Estimated by a model fitted to DFT

Formula & Theory & Remark & Result \\
\hline
La(111) on ZnO(11−20) (wurtzite structure) & surrogate r²SCAN+rVV10 & this method failed a lab check: a work of adhesion's change between two substrates & reversible work per unit area to separate the interface into two free surfaces 2.28 J/m2 \\
Ta$_{2}$AlC(0001) on top of VB(010) & surrogate r²SCAN+rVV10 & - & work per unit area to separate the interface into two free surfaces 6.22 J/m2 \\
Mo$_{5}$Ge$_{3}$(100) on top of ErSb(100) & surrogate r²SCAN+rVV10 & - & work per unit area to separate the interface into two free surfaces 1.75 J/m2 \\
HfB$_{2}$(0001) on top of SiTe$_{2}$(0001) & surrogate r²SCAN+rVV10 & - & work per unit area to separate the interface into two free surfaces 2.97 J/m2 \\
TiSb$_{2}$(110) on top of TiO$_{2}$(100) (P4$_{2}$/mnm) & surrogate r²SCAN+rVV10 & this method failed a lab check: work of separation & work per unit area to separate the interface into two free surfaces 1.7 J/m2 \\
CuSe$_{2}$(010) on top of Ca$_{2}$Nb$_{2}$O$_{7}$(110) & surrogate r²SCAN+rVV10 & this method failed a lab check: work of separation & work per unit area to separate the interface into two free surfaces 0.41 J/m2 \\
InGaO$_{3}$(10$\bar{1}$0) on top of hexagonal CdS(10$\bar{1}$0) & surrogate r²SCAN+rVV10 & - & work per unit area to separate the interface into two free surfaces 0.71 J/m2 \\
Co$_{2}$MnAl(111) on top of Cr(100) & surrogate r²SCAN+rVV10 & - & work per unit area to separate the interface into two free surfaces 4.38 J/m2 \\
Ta$_{2}$AlC(0001) on top of TiAl(101) & surrogate r²SCAN+rVV10 & - & work per unit area to separate the interface into two free surfaces 4.64 J/m2 \\
Na(110) on top of SrCuAs(10$\bar{1}$0) & surrogate r²SCAN+rVV10 & this method failed a lab check: work of separation & work per unit area to separate the interface into two free surfaces 0.63 J/m2 \\
I4/mcm Ta2B(001) on Pa-3 RuSe2(100) & surrogate r²SCAN+rVV10 & this method failed a lab check: work of separation & work per unit area to separate the interface into two free surfaces 3.55 J/m2 \\
BaPd(010) on top of hexagonal CdSe(11$\bar{2}$0) & surrogate r²SCAN+rVV10 & this method failed a lab check: work of separation & work per unit area to separate the interface into two free surfaces 1.08 J/m2 \\
MgAg(100) on top of Co$_{2}$Si(100) & surrogate r²SCAN+rVV10 & - & work per unit area to separate the interface into two free surfaces 3.21 J/m2 \\
PrCd(110) on top of Na$_{2}$PtO$_{2}$(011) & surrogate r²SCAN+rVV10 & this method failed a lab check: work of separation & work per unit area to separate the interface into two free surfaces 1.2 J/m2 \\
I4/m Nb4N5(100) on I4/mmm Ca4P2O(001) & surrogate r²SCAN+rVV10 & this method failed a lab check: work of separation & work per unit area to separate the interface into two free surfaces 1.34 J/m2 \\
Hf$_{3}$Al$_{3}$C$_{5}$(0001) on top of MgGeAs$_{2}$(100) & surrogate r²SCAN+rVV10 & this method failed a lab check: work of separation & work per unit area to separate the interface into two free surfaces 2.15 J/m2 \\